Machine-learning estimates, not calculations

crystal	system	functional	energy released by the reaction In_Hf(-1) + Te_O(0) → In_Hf–Te_O(-1) [eV]
monoclinic HfO2	nearest-neighbour pair of a single Te atom replacing O and a single In atom replacing Hf	ML-predicted HSE06	0.69